Estimates for ideal, clean interfaces

Zr-terminated SrZrO$_3$(010) (orthorhombic perovskite type)–Co(0001) interface by ML-predicted r²SCAN+rVV10 (remark: this method failed a lab check: a work of adhesion's change between two substrates) => work of separation 1.5 J/m²
Pnma GeSe(001) on P42/mnm TiO2(100) by ML-predicted r²SCAN+rVV10 => work of separation 0.4 J/m²
tetragonal TaP(001)/cubic VN(100) interface by ML-predicted r²SCAN+rVV10 => work of separation 3.6 J/m²
monoclinic Nb$_2$Se(100)/H-phase Ti$_2$AlN(10$\bar{1}$0) interface by ML-predicted r²SCAN+rVV10 => work of separation 1.5 J/m²
tetragonal Mo$_2$N(001)/rhombohedral NiS(02$\bar{2}$1) interface by ML-predicted r²SCAN+rVV10 => work of separation 2.5 J/m²
orthorhombic ZrGe$_2$(001)/cubic CoSi$_2$(111) interface by ML-predicted r²SCAN+rVV10 => work of separation 2.3 J/m²
cubic ErSb(100)/A15 Nb$_3$Au(100) interface by ML-predicted r²SCAN+rVV10 => work of separation 2.2 J/m²
tetragonal W$_2$B(211)/tetragonal ZrSiSe(001) interface by ML-predicted r²SCAN+rVV10 => work of separation 1.5 J/m²
P4/mbm Nb3B2(110) on P63/mmc MoSe2(0001) by ML-predicted r²SCAN+rVV10 (remark: this method failed a lab check: work of separation) => work of separation 1.6 J/m²
I4/m Zr5Te4(110) on P4/nmm LaCuOS(001) by ML-predicted r²SCAN+rVV10 (remark: this method failed a lab check: work of separation) => work of separation 1.3 J/m²
cubic PbTiO$_3$(100)/tetragonal CuInSe$_2$(110) interface by ML-predicted r²SCAN+rVV10 => work of separation 0.7 J/m²
orthorhombic Ti$_3$B$_4$(001)/orthorhombic ZrPtGe(001) interface by ML-predicted r²SCAN+rVV10 => work of separation 3.5 J/m²